A fitted model's guesses for materials that may not exist (not simulated directly)

[ML-r²SCAN with HSE06's shift] amorphous Ge30Se33Te37 (remark: a learned potential made the glass; this method failed a lab check): predicted Tauc gap = 0.87 eV
[an ML model of a learned potential] glassy Si-Al-Y-O (cation ratio Si:Al:Y = 45:35:20): dens. = 3.05 g cm⁻³
[ML-r²SCAN+rVV10 with HSE06 band edges] antimony (0001) deposited on Sr-terminated orthorhombic perovskite-type strontium zirconate (101): electron barrier height = 3.15 eV
[ML-r²SCAN] film of gadolinium disilicide on gallium phosphide (110): interfacial energy σ = -0.20 J/m^2